Note: every value here is a machine-learned estimate of the named method's result; none was calculated or measured. Some random noise has been added.

Going by ML-HSE06 hybrid DFT, the pairing energy (positive if bound) for neutral defects for As substituting for O adjacent to As substituting for O in HfZrO4 (Pc, an ordered alloy) should be about 2.2 eV.
The ML-HSE06 hybrid DFT number for the binding energy of the complex for neutral pair from neutral constituents (positive means attraction) of the (S_i + C_i) complex in rutile germanium dioxide (P42/mnm) is 1.17 eV.
With the ML-HSE06 hybrid DFT functional, the E_b (neutral pair from neutral constituents, positive = bound) for the complex formed by vanadium replacing cadmium and interstitial nickel in zinc blende cadmium telluride works out to 1.3 eV.
The pair binding energy (positive if bound) for neutral pair from neutral constituents that ML-HSE06 hybrid DFT assigns to a pair made of an interstitial Ag atom and an interstitial Al atom in 3C-SiC (F-43m) is 1.7 eV.
ML-HSE06 hybrid DFT complex binding energy (> 0 is attractive) for neutral pair from neutral constituents for the P<sub>N</sub>–Ta<sub>Al</sub> complex in aluminum nitride: about 0.7 eV.
